# Approximate values from a learned model for known or invented materials (not first-principles results)

ML-r²SCAN run on yttrium ruthenium zinc germanide (Y2Ru3ZnGe4) (space group P-4m2) finished: predicted Eg (with SOC) = 0.00 eV